Surrogate-model predictions

## polar orthorhombic HfO2, substitutional Re on the Hf sublattice paired with Si substituting for O
surrogate HSE06 results
remark: shallow levels aren't counted
-4/-5 level below the conduction band minimum: 0.46 eV